Compound & Space group & Method & Remark & Result \\
\hline
Ag(H) alloy at 600 K & - & ML-DFT-r2SCAN & - & Gibbs free energy of grain boundary segregation 0.00 eV \\
amorphous Hf58La34Si8 oxide & - & ML-DFT-r2SCAN & a learned potential made the glass & dielectric constant κ (static) 19.8 \\
RbCe(SO$_4$)$_2$·H$_2$O & P2$_1$/c, #14 & ML-r²SCAN+U, with HSE06's ε∞ & - & ε(0) 7.6 \\
Ir$_4$Zn$_2$Al$_3$ & I4/mmm, #139 & ML-DFT-r2SCAN & - & predicted energy band gap 0.00 eV \\